Machine-learning estimates, not calculations

| crystal | functional | remark | work of separation [J/m2] |
|---|---|---|---|
| cubic ScS(100) on rhombohedral Fe2O3(0001) | ML-estimated r2SCAN+rVV10 | this method failed a lab check: work of separation | 1.9 |